Output of a DFT surrogate for possibly hypothetical materials (not first-principles results):

When orthorhombic NpOCl2 (#55) is calculated with ML-r²SCAN+U, the estimated band gap is 1.7 eV.